Sr3Ca2(PO4)3F (P1) by ML-r2SCAN with spin–orbit coupling -> conduction spin splitting 0 meV
tetragonal ZnZrPd2Bi2 intermetallic (I-42d) by ML-r2SCAN -> elastic constant (C12) 82 GPa
tetragonal Hf2ZrNi4Bi4 intermetallic (I-42m) by ML-r2SCAN -> mean longitudinal polar phonon 26 meV
Nb3In(PO4)6 (R3) by ML-r2SCAN shifted to the HSE06 gap -> onset of direct absorption at 10 per μm 4.9 eV
CrIrSi2 (P21/c) by ML-r2SCAN -> least unscreened plasma energy over polarisations 1.4 eV
C5H4ClAsS (Cm) by ML-r2SCAN+rVV10 shifted to the HSE06 gap -> birefringence at long wavelengths 0.3
SrZr4(AsO4)6 (R-3), V on Zr's site by ML-DD-RSH-CAM (remark: further charges may be stable) -> transition level below conduction band (0/-1) 3.3 eV
hexagonal gallium aluminum selenide GaAlSe2 (P-6m2) by ML-r2SCAN+rVV10 and r2SCAN -> largest longitudinal d 1 pC/N
monoclinic Ca4Au3Mg intermetallic (Cm) by ML-r2SCAN -> reflectance (dip in reflectance) 52 %
rhombohedral thorium magnesium copper germanide ThMgCuGe2 (R3) by ML-r2SCAN -> reflectance (650 nm) 49 %
orthorhombic YbCuIn2 intermetallic (Cmcm) by ML-r2SCAN -> interband ε2 (1 eV) 35
Mg4CuPd (Immm) by ML-r2SCAN -> universal anisotropy index 1.5
hexagonal erbium indium titanium sulfide Er3InTiS7 (P6_3), (11-20)-oriented surface by ML-r2SCAN -> tensile surface stress averaged over directions 0.4 N/m
monoclinic Ti3NiIr2Ga2C (P2_1/c) by ML-r2SCAN -> transverse sound speed 3.1 km/s
triclinic K2Nb2GaSbO9 (P-1) by ML-r2SCAN -> hole Frohlich coupling 8
Mn2TiSnO6 (R3) by ML-r2SCAN+U and HSE06 -> strongest infrared line's intensity 2797 km/mol